{"compound": "YMg₂Si", "space_group": "Cmcm", "method": "ML-r2SCAN", "average interband dielectric loss factor ε″ over the 800–2500 nm band": 24.7}
{"compound": "ZrCuZn₂", "space_group": "Cmcm", "method": "ML-r2SCAN", "average interband dielectric loss factor ε″ over the 800–2500 nm band": 32.3}
{"compound": "MgZrIr₂", "space_group": "Fm3̄m", "method": "ML-r2SCAN", "average interband dielectric loss factor ε″ over the 800–2500 nm band": 59.3}
{"compound": "WCoNi2", "space_group": "I-4m2", "method": "ML-r2SCAN", "average interband dielectric loss factor ε″ over the 800–2500 nm band": 35.2}
{"compound": "Ni2Ir", "space_group": "P-3m1", "method": "ML-r2SCAN", "average interband dielectric loss factor ε″ over the 800–2500 nm band": 60.6}
{"compound": "NiCu₃", "space_group": "C2/m", "method": "ML-r2SCAN", "average interband dielectric loss factor ε″ over the 800–2500 nm band": 31.6}
{"compound": "ScZr₂SbCl", "space_group": "P3̄", "method": "ML-r2SCAN", "average interband dielectric loss factor ε″ over the 800–2500 nm band": 26.4}
{"compound": "Rh₂Pt₄Bi", "space_group": "C2/m", "method": "ML-r2SCAN", "average interband dielectric loss factor ε″ over the 800–2500 nm band": 76.3}